Surrogate-model predictions

HfO2, Y_Hf–V_Hf complex in the -5 charge state, polar orthorhombic by estimated r2SCAN -> rate-limiting migration barrier 2.88 eV